formula; symmetry; functional; work function φ [eV]
Co3InGe2(30-31) surface; P6/mmm; ML-r²SCAN; 4.50